Learned estimates of DFT results for materials that may not exist (not calculations):

Within ML-r²SCAN+rVV10, Fe1 Mn1 Nb1 Ni1 O6 (R3, rhombohedral) is found to have a hole mass of 7.2 m_e.